Surrogate-model predictions

Q: What does ML-r2SCAN+rVV10 give for an orthorhombic PtGe(101)/monoclinic CuAl(11-2) junction?
A: The work of separation is 2.62 J/m².

Q: What does ML-r2SCAN+rVV10 give for Pm-3n V3Sb(110) on P-62m SrAs(10-10) (remark: this method failed a lab check: work of separation)?
A: The work of separation is 2.56 J/m².

Task: estimate the ML-r2SCAN+rVV10 result for an orthorhombic Cu3Sn(001)/cubic Si(111) junction (remark: this method failed a lab check: work of separation).
Answer: work of separation 2.04 J/m²

Task: estimate the ML-r2SCAN+rVV10 result for a cubic ZrC(100)/cubic RuSi(100) junction (remark: this method failed a lab check: work of separation).
Answer: work of separation 3.39 J/m²

Q: What does ML-r2SCAN+rVV10 give for the La(001)/VC(110) (rock salt type) interface (remark: this method has passed no lab check, and failed one on pairs that react)?
A: The work of separation is 3.63 J/m².

Task: estimate the ML-r2SCAN+rVV10 result for a tetragonal BaMoO4(001)/rhombohedral NaHoS2(10-14) junction.
Answer: work of separation 0.78 J/m²

Task: estimate the ML-r2SCAN+rVV10 result for an orthorhombic Ru5Si3(010)/tetragonal CuAu(110) junction.
Answer: work of separation 3.1 J/m²

Q: What does ML-r2SCAN+rVV10 give for an AlB2-type YbSi2(11-21)/cubic Co2MnGa(100) junction?
A: The work of separation is 3.81 J/m².

Q: What does ML-r2SCAN+rVV10 give for Sb(0001) on TiO2(110) (brookite structure) (remark: this method failed a lab check: a work of adhesion's change between two substrates)?
A: The work of separation is 0.34 J/m².

Task: estimate the ML-r2SCAN+rVV10 result for Pm-3m Pd3Sn(110) on P6/mmm YbSi2(10-11).
Answer: work of separation 3.11 J/m²

Task: estimate the ML-r2SCAN+rVV10 result for the TiN(001)/YAlO3(010) (orthorhombic perovskite type) interface (remark: this method failed a lab check: a work of adhesion's change between two substrates).
Answer: work of separation 2.02 J/m²

Task: estimate the ML-r2SCAN+rVV10 result for an orthorhombic LaGaO3(110)/rhombohedral Cs2O(0001) junction.
Answer: work of separation 0.61 J/m²

Task: estimate the ML-r2SCAN+rVV10 result for a cubic Nb3Al2C(100)/hexagonal YB2(10-11) junction.
Answer: work of separation 3.94 J/m²

Task: estimate the ML-r2SCAN+rVV10 result for a fcc Al(111)/fcc Ag(110) junction.
Answer: work of separation 1.84 J/m²

Q: What does ML-r2SCAN+rVV10 give for Im-3m K(110) on R-3m As(0001)?
A: The work of separation is 0.65 J/m².

Task: estimate the ML-r2SCAN+rVV10 result for a C15 MgCu2(100)/rock-salt MgO(100) junction (remark: this method failed a lab check: work of separation).
Answer: work of separation 0.8 J/m²

Task: estimate the ML-r2SCAN+rVV10 result for a B2 PrMg(110)/hexagonal Ti(10-11) junction.
Answer: work of separation 2.5 J/m²

Q: What does ML-r2SCAN+rVV10 give for a cubic La(111)/orthorhombic Nb3B4(001) junction?
A: The work of separation is 3.12 J/m².

Task: estimate the ML-r2SCAN+rVV10 result for a CsCl-type YbIn(110)/pyrochlore La2Zr2O7(110) junction (remark: this method failed a lab check: work of separation).
Answer: work of separation 1.08 J/m²

Q: What does ML-r2SCAN+rVV10 give for a hexagonal Ti5Si3(10-10)/palmierite-type Ba3V2O8(0001) junction (remark: this method failed a lab check: work of separation)?
A: The work of separation is 0.91 J/m².

Task: estimate the ML-r2SCAN+rVV10 result for a hexagonal Ti(0001)/rhombohedral Fe2O3(0001) junction (remark: this method failed a lab check: work of separation).
Answer: work of separation 3.84 J/m²

Task: estimate the ML-r2SCAN+rVV10 result for the RuAl(110)/Ti-terminated Ti5Si3(10−11) (Mn5Si3 type) interface (remark: this method has passed no lab check, and failed one on pairs that react).
Answer: work of separation 4.11 J/m²

Q: What does ML-r2SCAN+rVV10 give for a rutile RuO2(110)/tetragonal HgCdTe2(001) [zincblende (100)] junction (remark: this method failed a lab check: work of separation)?
A: The work of separation is 0.59 J/m².

Task: estimate the ML-r2SCAN+rVV10 result for Cmcm ScGe(001) on Pnma SrCaSi(001) (remark: this method failed a lab check: work of separation).
Answer: work of separation 1.18 J/m²

Q: What does ML-r2SCAN+rVV10 give for a CsCl-type HoHg(100)/rutile RuO2(110) junction?
A: The work of separation is 5.38 J/m².

Q: What does ML-r2SCAN+rVV10 give for a tetragonal VNi3(101)/fcc Pd(100) junction?
A: The work of separation is 5.08 J/m².

Q: What does ML-r2SCAN+rVV10 give for the Nb(110)/Ga2O3(0001) (corundum structure) interface (remark: this method failed a lab check: a work of adhesion's change between two substrates)?
A: The work of separation is 1.94 J/m².

Q: What does ML-r2SCAN+rVV10 give for a hexagonal Ru7B3(11-20)/tetragonal SnO2(110) junction (remark: this method failed a lab check: work of separation)?
A: The work of separation is 2.04 J/m².

Task: estimate the ML-r2SCAN+rVV10 result for P63/mmc WB2(0001) on Pm-3m PrHg(110).
Answer: work of separation 3.04 J/m²

Q: What does ML-r2SCAN+rVV10 give for a B2 YAg(110)/L12 Ni3Si(100) junction?
A: The work of separation is 3.74 J/m².

Task: estimate the ML-r2SCAN+rVV10 result for a tetragonal Ni3P(101)/cubic HfRu(110) junction.
Answer: work of separation 4.18 J/m²

Q: What does ML-r2SCAN+rVV10 give for a cubic SrS(100)/cubic Cs2GeF6(110) junction?
A: The work of separation is 0.37 J/m².